A fitted model's guesses for materials that may not exist (not first-principles results):

ML-r2SCAN+rVV10 run on ML InSe/Ti(0001) finished: unrelaxed interfacial cleavage energy = 5.1 J/m²
ML-r2SCAN+rVV10 run on ML arsenene/Re(10-10) finished: unrelaxed interfacial cleavage energy = 3.6 J/m²
ML-r2SCAN+rVV10 run on ML PdSe2/ZrTe2 finished: unrelaxed interfacial cleavage energy = 0.3 J/m²
ML-r2SCAN+rVV10 run on ML InSe/Ni(100) finished: unrelaxed interfacial cleavage energy = 1.9 J/m²